# A fitted model's guesses for known or invented materials (not first-principles results)

Task: estimate the ML-r2SCAN meta-GGA result for the (010) surface of ZnSnAsP (space group Cc).
Answer: valence band maximum below the vacuum level 5.2 eV